ML-r2SCAN predicts that the cobalt–iron anti-site defect pair in FeCo2Sb6 [Pnnm, No. 58] (charge: 0) has an energy to exchange two nearby atoms of 0.3 eV.